Machine-learning estimates, not calculations

Compound	Theory	Remark	Result
Pt (100)/Ti3InN (100) interface	ML-r2SCAN+rVV10	-	work of separation (WoS) 5.18 J m⁻²
Im-3m Nb(110) on C2/m Ca3V2O8(100)	ML-r2SCAN+rVV10	this method failed a lab check: work of separation	work of separation (WoS) 1.68 J m⁻²
ZrH2 (101)/LaSn3 (100) interface	ML-r2SCAN+rVV10	-	work of separation (WoS) 1.51 J m⁻²
PtCoO2 (01-12)/NiSi (001) interface	ML-r2SCAN+rVV10	-	work of separation (WoS) 2.59 J m⁻²
Pm-3m BaSnO3(110) on Pnma LaYO3(001)	ML-r2SCAN+rVV10	-	work of separation (WoS) 2.86 J m⁻²
AuBr (001)/NaTlO2 (10-14) interface	ML-r2SCAN+rVV10	-	work of separation (WoS) 0.24 J m⁻²
Nb5Te4 (110)/Bi2Ir2O7 (100) interface	ML-r2SCAN+rVV10	-	work of separation (WoS) 1.26 J m⁻²
MgMoO4 (010)/GaGeTe (0001) interface	ML-r2SCAN+rVV10	-	work of separation (WoS) 0.21 J m⁻²
Pm-3m LaZn(100) on I4/mmm Pt2Si(100)	ML-r2SCAN+rVV10	-	work of separation (WoS) 3.34 J m⁻²
cubic C (110)/BaTiF6 (01-12) interface	ML-r2SCAN+rVV10	-	work of separation (WoS) 0.4 J m⁻²
OsSb2 (101)/Ag2GeS3 (100) interface	ML-r2SCAN+rVV10	-	work of separation (WoS) 0.92 J m⁻²
Tm (0001)/RuAl2 (001) interface	ML-r2SCAN+rVV10	this method failed a lab check: work of separation	work of separation (WoS) 3.33 J m⁻²
Sn (101)/Na (100) interface	ML-r2SCAN+rVV10	-	work of separation (WoS) 1.02 J m⁻²
LiOH (001)/OsSi (100) interface	ML-r2SCAN+rVV10	-	work of separation (WoS) 0.88 J m⁻²
Mo2N (001)/NiO (100) interface	ML-r2SCAN+rVV10	this method failed a lab check: work of separation	work of separation (WoS) 3.05 J m⁻²
Ru (10-11)/B (10-11) interface	ML-r2SCAN+rVV10	this method failed a lab check: work of separation	work of separation (WoS) 4.49 J m⁻²
ZrW2 (100)/BiOCl (001) interface	ML-r2SCAN+rVV10	this method failed a lab check: work of separation	work of separation (WoS) 1.17 J m⁻²
Pd(001) on B-ended YB2(0001) (aluminium diboride structure)	ML-r2SCAN+rVV10	this method has passed no lab check, and failed one on pairs that react	interfacial cleavage energy 5.12 J m⁻²
Tc (0001)/NaN3 (11-20) interface	ML-r2SCAN+rVV10	this method failed a lab check: work of separation	work of separation (WoS) 0.66 J m⁻²
Na (111)/TaP (101) interface	ML-r2SCAN+rVV10	-	work of separation (WoS) 1.73 J m⁻²
Cmcm NbB(010) on Cmcm TlI(001)	ML-r2SCAN+rVV10	this method failed a lab check: work of separation	work of separation (WoS) 1.41 J m⁻²
Y2Ti2O7 (110)/SiO2 (100) [I-42d] interface	ML-r2SCAN+rVV10	-	work of separation (WoS) 1.76 J m⁻²
Fm-3m KBr(110) on Fm-3m Rb2S(110)	ML-r2SCAN+rVV10	-	work of separation (WoS) 0.35 J m⁻²
BaGeO3 (001)/InGaN2 (110) [wurtzite (10-10)] interface	ML-r2SCAN+rVV10	-	work of separation (WoS) 1.47 J m⁻²
Immm Nb3B4(101) on P21/m MoTe2(001)	ML-r2SCAN+rVV10	-	work of separation (WoS) 1.59 J m⁻²
P-6m2 NbN(10-10) on C2/c SnNb2O6(100)	ML-r2SCAN+rVV10	this method failed a lab check: work of separation	work of separation (WoS) 0.37 J m⁻²
HfIr3 (100)/Zr5Te4 (110) interface	ML-r2SCAN+rVV10	-	work of separation (WoS) 2.79 J m⁻²
NbC (100)/cubic LaAlO3 (110) interface	ML-r2SCAN+rVV10	this method failed a lab check: work of separation	work of separation (WoS) 1.34 J m⁻²
Nb5B6 (010)/NaI (110) interface	ML-r2SCAN+rVV10	this method failed a lab check: work of separation	work of separation (WoS) 0.84 J m⁻²
P63mc ZnO(0001)A on 4H SiC(0001)B	ML-r2SCAN+rVV10	-	work of separation (WoS) 5.78 J m⁻²
NbTe4 (100)/MoC (11-20) interface	ML-r2SCAN+rVV10	-	work of separation (WoS) 1.45 J m⁻²
Hf (10-11)/Ru (10-11) interface	ML-r2SCAN+rVV10	-	work of separation (WoS) 5.64 J m⁻²